AgBSe2 (I-42d), selenium interstitial, in the growth regime where the defect forms most readily
functional: ML-r2SCAN with HSE06 band edges
remark: further charges may be stable
formation energy with the Fermi level at midgap: 2.28 eV

Mn3NiI10Br (P3m1)
functional: ML-HSE06
estimated energy band gap: 0.00 eV

HgBe3Te4 (P-43m), (210) surface plane
functional: an ML model of the study of adsorption in HSE06 (starting from r2SCAN+rVV10's structures)
HSE06 adsorption energy of O: 0.35 eV

amorphous Cu75Al10Nb8Zn7 oxide
functional: ML-r2SCAN+rVV10
remark: a learned potential made the glass
E_form: -1.61 eV/atom

CsNaTl4Cu2Cl4O4 (P-1)
functional: ML-r2SCAN+rVV10
electron band mass: 1.42 m0

two-layer FeI2
functional: ML-r2SCAN+rVV10
remark: this method failed a lab check
work of adhesion (W_ad): 0.216 J/m²

Mg4Ta6W6ZnAlC9 (C2/m)
functional: ML-r2SCAN
ΔE_f: -0.33 eV/atom

ErAlNi (Pmc21)
functional: ML-r2SCAN
K_0: 102 GPa

SrCaSc8Au10 (Cmmm)
functional: ML-r2SCAN
ω_p: 4.37 eV

SrCuO2I (Cmcm)
functional: ML-r2SCAN
ΔE_f: -1.65 eV/atom

RbLiHPO3 (C2)
functional: ML-r2SCAN+rVV10
shear modulus: 16.7 GPa

Ba2Sr2Ca5Zn4Au10 (R-3m)
functional: ML-r2SCAN
ω_p: 3.39 eV